These notes report only estimates from a machine-learned model of what the named methods would give, not calculations or measurements. Some random noise has been added.

Note on a film of Sn(100) on rutile-type SnO2(101) with 10.1 atoms/nm² of S at the interface (remark: this method failed a lab check: a work of adhesion's change between two substrates): separation energy per unit area (after relaxation, impurity kept on the side that minimizes the energy) with ML-estimated r²SCAN+rVV10 is 1.02 J/m2.
The short answer is that the ML-estimated r²SCAN+rVV10 work of separation (relaxed, with the impurity staying on whichever surface gives the lower energy) for fluorite-type ThO2(111) covered first with B at an areal density of 6.3 nm^-2 and then with TiN(001) (remark: this method failed a lab check: a work of adhesion's change between two substrates) is 1.0 J/m2.
The short answer is that the ML-estimated r2SCAN meta-GGA work of separation after relaxation for Pb(111) deposited over 1.3e15 H atoms per square centimetre on molybdenum disilicide-type MoSi2(001) (remark: not checked against measurements) is 0.0 J/m2.
ML-estimated r2SCAN meta-GGA relaxed interfacial work of separation for In(101) on rock salt-type VC(001) with N at 0.44 monolayer coverage between them (remark: not checked against measurements): 0.5 J/m2.
The ML-estimated r2SCAN meta-GGA data give the work of separation after relaxation for Cu3Au(111)/rock salt-type MgO(001) with 3.0 S atoms per square nanometre between film and substrate (remark: not checked against measurements) as 0.22 J/m2.
The ML-estimated r2SCAN meta-GGA number for the relaxed separation work (lower of the values for leaving the impurity on the film or on the substrate) of Sn(100) on FeSi-type CoSi(110) with B at 6.2 atoms per nm² trapped beneath the film (remark: not checked against measurements) is 0.6 J/m2.
Using ML-estimated r²SCAN+rVV10, we find that the interfacial work of separation for TiO2(110) (rutile type) covered first with an amount of S equivalent to 2.00 ML and then with Sb(0001) (remark: this method failed a lab check: a work of adhesion's change between two substrates) is 0.3 J/m2.
The relaxed separation energy per unit area for the Sb(0001)/Mo-terminated A15-type Mo3Si(001) junction incorporating 11.6 atoms/nm² of Cl (remark: not checked against measurements), according to ML-estimated r2SCAN meta-GGA, is 0.1 J/m2.
